Surrogate-model predictions

HfZrO4 [Pc], Cu substituting for Hf and the Zn-on-Zr substitution on neighbouring sites, an ordered alloy by ML-estimated HSE06 -> binding energy (positive if they attract) (Cu_Hf(-1) + Zn_Zr(-2) → Cu_Hf–Zn_Zr(-3)) 0.33 eV
bulk 2H-WSe2, diffusing In interstitials in charge state +1 by ML-HSE06 -> migration energy 1.41 eV
α-quartz GeO2 [P3121], Mg_Ge substitutional defect next to an interstitial Cu atom by ML-HSE06 -> binding energy (positive if they attract) (between neutral defects) 5.02 eV
TiO2 [I41/amd], Lu migration by the vacancy mechanism, anatase, on Ti's site, paired with a vacancy of Ti, charge -5 by surrogate r2SCAN -> diffusion barrier 2.4 eV